To the reader: each result here is what a machine-learned model estimates the named functional would give, not a calculation or measurement. Some random noise has been added.

The ML-HSE06 prediction for the binding energy of the complex (positive = bound) for neutral pair from neutral constituents of a defect pair of Fe at an interstitial site and an As substitutional on O in alpha-quartz silicon(IV) oxide is about 4.5 eV.
Note on the Ti<sub>i</sub>-Bi<sub>N</sub> associate in hexagonal BN: binding energy (positive if they attract) (between neutral defects) with ML-HSE06 is 0.4 eV.
In this work, the E<sub>b</sub> (neutral pair from neutral constituents, positive = bound) for P on B's site next to interstitial Fe in cubic BAs (F-43m) at the ML-HSE06 level is 0.93 eV.
We report the ML-HSE06 binding energy E<sub>b</sub> (isolated defects minus complex) for neutral pair from neutral constituents for a substitutional Ge impurity at the N site paired with an O vacancy (Ge<sub>N</sub>–V<sub>O</sub>) in sinoite (Si<sub>2</sub>N<sub>2</sub>O) as 3.07 eV.
In this work, the pairing energy (neutral pair from neutral constituents, positive means attraction) for interstitial N next to interstitial Na in HfSiO4 (I41/amd) at the ML-HSE06 level is about 5.3 eV.
Evaluating the binding energy Eb (positive means attraction) for neutral pair from neutral constituents for the S–S complex (S_i–S_i) in fluorite calcium fluoride with ML-HSE06 gives 2.9 eV.
Our ML-HSE06 estimate of the binding energy E_b (energy cost of separating the pair) for neutral defects for a Hf-on-In substitution adjacent to an interstitial Li atom in indium gallium zinc oxide InGaZnO4 (P2/m, modeled as an ordered alloy) is about 0.38 eV.
